# Approximate values from a learned model for possibly hypothetical materials (not simulated directly)

[ML-r2SCAN] MgZnGa2GeAs (space group Pm): atomic volume = 20.6 Å³ per atom
[ML-r2SCAN+U] MgCrO4 (space group P2/c, No. 13), neutral V_O center: total magnetic moment change ΔM upon vacancy formation = 2.073 Bohr magnetons